* Cu, dilute limit of Ni doping: ML-r2SCAN solution enthalpy referenced to the pure solute element 0.08 eV
* Zr (P63/mmc), dilute Co solute: ML-r2SCAN solution enthalpy referenced to the pure solute element 1.00 eV